Neural-network predictions for possibly hypothetical materials (not first-principles results).

Q: What does ML-r²SCAN give for hexagonal ScRh<sub>6</sub>P<sub>4</sub> (space group P-6m2)?
A: The ε<sub>2</sub> at 0.75 eV excluding the intraband (Drude) term is 27.9.

Q: What does ML-r²SCAN give for CaAl4Ag8 (space group I4/mmm)?
A: The ε<sub>2</sub> at 0.75 eV excluding the intraband (Drude) term is 58.

Q: What does ML-r²SCAN give for hexagonal Zr<sub>4</sub>CuN<sub>3</sub> (space group P6<sub>3</sub>/mmc)?
A: The ε<sub>2</sub> at 0.75 eV excluding the intraband (Drude) term is 56.

Task: estimate the ML-r²SCAN result for Nb6Mo5Cu (space group Immm).
Answer: ε<sub>2</sub> at 0.75 eV excluding the intraband (Drude) term 84

Task: estimate the ML-r²SCAN result for Y10Ge3In3 (space group Ibam).
Answer: ε<sub>2</sub> at 0.75 eV excluding the intraband (Drude) term 33.0

Task: estimate the ML-r2SCAN+rVV10 result for cubic KReRh<sub>6</sub> (space group F-43m).
Answer: ε<sub>2</sub> at 0.75 eV excluding the intraband (Drude) term 80

Q: What does ML-r²SCAN give for monoclinic NiSnP (space group P2<sub>1</sub>/c)?
A: The ε<sub>2</sub> at 0.75 eV excluding the intraband (Drude) term is 28.2.

Q: What does ML-r²SCAN give for Cu5Al2Si (space group Pbam)?
A: The ε<sub>2</sub> at 0.75 eV excluding the intraband (Drude) term is 59.

Task: estimate the ML-r²SCAN result for trigonal Sc<sub>2</sub>Pd<sub>4</sub>Sn<sub>3</sub> (space group P-3m1).
Answer: ε<sub>2</sub> at 0.75 eV excluding the intraband (Drude) term 45.2

Q: What does ML-r²SCAN give for trigonal Sr<sub>2</sub>Be<sub>2</sub>Cu<sub>4</sub>AgGe<sub>5</sub> (space group P-3m1)?
A: The ε<sub>2</sub> at 0.75 eV excluding the intraband (Drude) term is 38.2.

Q: What does ML-r²SCAN give for hexagonal Sc<sub>3</sub>RuSb<sub>3</sub>Sn<sub>2</sub> (space group P-62m)?
A: The ε<sub>2</sub> at 0.75 eV excluding the intraband (Drude) term is 30.1.

Q: What does ML-r²SCAN give for Ti2NiIrPt2Sn2 (space group P-4m2)?
A: The ε<sub>2</sub> at 0.75 eV excluding the intraband (Drude) term is 27.0.

Q: What does ML-r²SCAN give for hexagonal SrPt<sub>3</sub>Ge<sub>2</sub> (space group P6/mmm)?
A: The ε<sub>2</sub> at 0.75 eV excluding the intraband (Drude) term is 33.9.

Task: estimate the ML-r²SCAN result for orthorhombic Ti<sub>3</sub>SiN (space group Cmcm).
Answer: ε<sub>2</sub> at 0.75 eV excluding the intraband (Drude) term 36.8

Task: estimate the ML-r²SCAN result for tetragonal Sr<sub>2</sub>SnPt<sub>4</sub>As<sub>3</sub> (space group P-4m2).
Answer: ε<sub>2</sub> at 0.75 eV excluding the intraband (Drude) term 32.2

Q: What does ML-r²SCAN give for tetragonal YSi<sub>4</sub>Ga<sub>3</sub> (space group P4/mmm)?
A: The ε<sub>2</sub> at 0.75 eV excluding the intraband (Drude) term is 62.